YTa5Si2 (Immm)
functional: ML-r2SCAN meta-GGA
mean interband ε2 from 800 to 2500 nm: 38